These calculated values have been blurred a little, so none is exact

approximate HSE06 predicts that the nearest-neighbour pair of Sn substituting for Ga and a single As atom replacing Ga in zinc-blende GaAs has a binding energy (positive if they attract) (between neutral defects) of 0.03 eV.
approximate HSE06 gives Cl replacing a C atom paired with P on the Si site in 4H-SiC a (+2/+1) level measured from the valence band maximum of 2.4 eV.
approximate HSE06 predicts that the nearest-neighbour configuration of an interstitial Li atom and Ge occupying one Si site in diamond cubic Si [Fd-3m] has a neutral binding energy of 0.34 eV.
approximate HSE06 gives a single Zn atom replacing Al with the Ca-on-Al substitution as its nearest neighbour in alpha-Al2O3 (remark: the host may rearrange around Ca_Al–Zn_Al(+1)) a binding energy associated with Ca_Al(+1) + Zn_Al(0) → Ca_Al–Zn_Al(+1) of 0.99 eV.
approximate HSE06 predicts that Al replacing a Si atom paired with C substituting for O in α-quartz SiO2 (remark: Al_Si–C_O(+3) may not be converged) has a +3/+1 thermodynamic level (from VBM) of 1.82 eV.
approximate HSE06 gives Li on Al's site next to Y on Al's site in wurtzite AlN (remark: the host may rearrange around Li_Al–Y_Al(+2); the host may rearrange around Li_Al–Y_Al(+1)) an energy of the +2/+1 transition above the valence band top of 0.45 eV.
approximate HSE06 predicts that the Zn_Ga-F_i complex in wurtzite GaN (remark: Zn_Ga–F_i can rearrange into a lower defect; F_i can rearrange into a lower defect) has a binding energy at E_F = the conduction band's bottom of -0.02 eV.
approximate HSE06 gives Ca at a site normally held by Hf immediately neighbouring a single F interstitial in monoclinic HfO2 (remark: Ca_Hf–F_i(-1) can rearrange into a lower defect; the host may rearrange around Ca_Hf–F_i(-1); Ca_Hf–F_i can rearrange into a lower defect; the host may rearrange around Ca_Hf(0); F_i can rearrange into a lower defect) a binding energy (positive if they attract) (Ca_Hf(0) + F_i(-1) → Ca_Hf–F_i(-1)) of 2.47 eV.
approximate r2SCAN predicts that Ti in interstitial configuration with charge +1 in zinc-blende CdTe (unpaired electrons: 3) (remark: The search reached its limit of time before it had tried every likely hop, so a lower path is likelier than usual) has a long-range migration barrier (in all three dimensions) of 0.74 eV.